CuKI2 (#122) by ML-HSE06+D3 → estimated E_g 3.4 eV
MnCu3Sn2Hg2S6 (#156) by ML-hybrid DFT (HSE06) → estimated E_g 0.0 eV
Y2CoSnO6 (#14) by ML-hybrid DFT (HSE06) → estimated E_g 4.1 eV
SrSbS2F (P-1) by ML-hybrid DFT (HSE06) → estimated E_g 2.1 eV
NiMoWO7 (#8) by ML-hybrid DFT (HSE06) → estimated E_g 3.5 eV
O6H26Sb2Mn3N8S6 (#2) by ML-hybrid DFT (HSE06) → estimated E_g 2.6 eV
Ca2ZnIrO6 (C2/m) by ML-hybrid DFT (HSE06) → estimated E_g 1.7 eV
BeB2S4 (Pc) by ML-hybrid DFT (HSE06) → estimated E_g 3.6 eV
MgZnF4 (P21/c) by ML-hybrid DFT (HSE06) → estimated E_g 7.3 eV
Cd2BeSe3 (#36) by ML-DD-RSH-CAM with spin-orbit coupling → estimated E_g 2.7 eV
Cs2Sn2Se5 (#121) by ML-hybrid DFT (HSE06) → estimated E_g 2.4 eV
SmNp3Tl6CrO15 (P-1) by ML-hybrid DFT (HSE06) (remark: 4f levels left out) → estimated E_g 2.0 eV
Na8TiAs4 (#227) by ML-hybrid DFT (HSE06) → estimated E_g 1.8 eV
LiGa3Sb2Te2 (#115) by ML-hybrid DFT (HSE06) → estimated E_g 1.2 eV
Ti5Re4Al (#83) by ML-hybrid DFT (HSE06) → estimated E_g 0.0 eV
Cs3YO3 (#14) by ML-hybrid DFT (HSE06) → estimated E_g 3.8 eV
SrZnScO3Cl (P4/nmm) by ML-hybrid DFT (HSE06) → estimated E_g 4.6 eV
BeAl4S7 (C2) by ML-hybrid DFT (HSE06) → estimated E_g 3.8 eV
KNaC3N4O5 (C2/c) by ML-hybrid DFT (HSE06) → estimated E_g 3.7 eV
Cs2TaNCl4 (P4mm) by ML-HSEsol → estimated E_g 3.5 eV
SrGe2Tl2 (#166) by ML-hybrid DFT (HSE06) → estimated E_g 0.0 eV
Zn4Ge3Se10 (#122) by ML-hybrid DFT (HSE06) → estimated E_g 2.2 eV
CuGeF6 (#2) by ML-GW (G0W0 from r²SCAN) → estimated E_g 4.8 eV
Ga2Si2PbO7 (Pmmn) by ML-hybrid DFT (HSE06) → estimated E_g 4.4 eV
Sr6Pd5O15 (#155) by ML-hybrid DFT (HSE06) → estimated E_g 2.5 eV
BaGe3Se4 (#217) by ML-hybrid DFT (HSE06) → estimated E_g 1.7 eV
Rb2Ga7Te (Cmce) by ML-hybrid DFT (HSE06) → estimated E_g 0.0 eV
Fr3H2Cl (#166) by ML-hybrid DFT (HSE06) → estimated E_g 3.2 eV
TmPS (#62) by ML-hybrid DFT (HSE06) (remark: 4f levels left out) → estimated E_g 0.6 eV
KCaYS3 (C2/m) by ML-hybrid DFT (HSE06) → estimated E_g 3.2 eV
FeV3Te8 (#8) by ML-hybrid DFT (HSE06) → estimated E_g 0.0 eV
La2Co3PtLi4 (#164) by ML-hybrid DFT (HSE06) → estimated E_g 0.0 eV